Surrogate-model predictions

Formula, Method, Remark, Work of separation [J/m²]
ilmenite-type CaSnO3(01-12)/Hf2N2S(0001) interface, ML-estimated r2SCAN+rVV10, -, 1.69
Cu(100)/Pt6Si5(001) interface, ML-estimated r2SCAN+rVV10, -, 3.25
monoclinic MoO2(010)/Co2MnGe(100) interface, ML-estimated r2SCAN+rVV10, -, 2.39
Nb3S4(11-20)/Ag2BaGeS4(100) interface, ML-estimated r2SCAN+rVV10, this method failed a lab check: work of separation, 0.59
WSi2(110)/Ta2AlC(0001) interface, ML-estimated r2SCAN+rVV10, -, 5.13
Im-3m Mo(110) on R-3 YI3(0001), ML-estimated r2SCAN+rVV10, this method failed a lab check: work of separation, 0.53
NbGa3(112)/rhombohedral Ga2O3(01-12) interface, ML-estimated r2SCAN+rVV10, this method failed a lab check: work of separation, 1.69
Ti3AlN(100)/Ca3PN(100) interface, ML-estimated r2SCAN+rVV10, this method failed a lab check: work of separation, 1.69
YPt3(111)/Li2O(111) interface, ML-estimated r2SCAN+rVV10, this method failed a lab check: work of separation, 1.12
FePt(001)/Cs2TeCl6(100) interface, ML-estimated r2SCAN+rVV10, this method failed a lab check: work of separation, 0.4
MnF2(101)/BaSb2O6(11-20) interface, ML-estimated r2SCAN+rVV10, -, 0.99
SrS2(100)/Cu2HgSiTe4(103) interface, ML-estimated r2SCAN+rVV10, -, 0.69
NiAs(10-10)/Rh(110) interface, ML-estimated r2SCAN+rVV10, -, 3.52
LiPb(10-11)/ScAlO3(001) interface, ML-estimated r2SCAN+rVV10, this method failed a lab check: work of separation, 1.12
SrHg(111)/TbMg(111) interface, ML-estimated r2SCAN+rVV10, -, 2.26
F-43m CdS(110) on I-42d CuAlS2(110), ML-estimated r2SCAN+rVV10, -, 0.64
ZrPtGe(100)/MgAl2O4(100) interface, ML-estimated r2SCAN+rVV10, this method failed a lab check: work of separation, 2.71
PtGe(001)/KMgF3(100) interface, ML-estimated r2SCAN+rVV10, this method failed a lab check: work of separation, 0.36
CaTi2O4(001)/CoSn(0001) interface, ML-estimated r2SCAN+rVV10, -, 1.99
MnAs(10-10)/Pd3B(001) interface, ML-estimated r2SCAN+rVV10, -, 2.21
LaCu2(10-10)/AuSn(0001) interface, ML-estimated r2SCAN+rVV10, -, 3.09
TmTl(111)/ZrB12(111) interface, ML-estimated r2SCAN+rVV10, -, 3.39
Hf3Al3C5(0001)/VB(001) interface, ML-estimated r2SCAN+rVV10, -, 3.91
Fd-3m MgCu2(100) on Pmc21 ScAlN2(010) [wurtzite (10-10)], ML-estimated r2SCAN+rVV10, this method failed a lab check: work of separation, 2.24
Ni(111)/NiO(100) interface, ML-estimated r2SCAN+rVV10, this method failed a lab check: work of separation, 1.33
Im-3m Li(110) on Pm-3m VTc(110), ML-estimated r2SCAN+rVV10, -, 2.25
I4/mmm TaNi2(001) on P4/mmm MnPt(101), ML-estimated r2SCAN+rVV10, -, 3.95
Li(110)/MgB2(10−11), ML-estimated r2SCAN+rVV10, "this method has passed no lab check, and failed one on pairs that react", 1.83
MoSi2(101)/NdGa2(10-11) interface, ML-estimated r2SCAN+rVV10, -, 2.51
TiTc(100)/CaCd2Sb2(0001) interface, ML-estimated r2SCAN+rVV10, this method failed a lab check: work of separation, 2.13
Sc3InN(110)/YTaO4(11-1) interface, ML-estimated r2SCAN+rVV10, this method failed a lab check: work of separation, 1.71
HgIn(01-12)/Li(100) interface, ML-estimated r2SCAN+rVV10, -, 1.66